Estimates, from a fitted model

# ML-estimated elastic constant C12 [GPa]; ML-estimated formation enthalpy [eV/atom]
Rb2AgBiBr6 | 18 -1.22
BaB12 | 56 -0.26
GeMnS3 [R-3c, #167] | 37 -0.70
HoCdRe | 75 -0.20
Ce3In0.99B0.01O0.87 | 40 -1.41
Zr5B3 [I4/mcm, #140] | 80 -0.64
NaGaSe2 | 27 -1.02
Cu0.95Au0.05 | 120 -0.01
GaRu3 [Pm-3m] | 210 -0.09
Bi2B5F21 | 14 -2.79
B0.2Ga0.8N [P6_3mc, #186] | 130 -0.75
Ho2Te3 | 20 -1.56
Cu(PO2)2 | 28 -1.84
Mo3Si6.85P0.15 | 100 -0.42
TlCrRh | 100 -0.02
Rb4CrF7 | 21 -3.08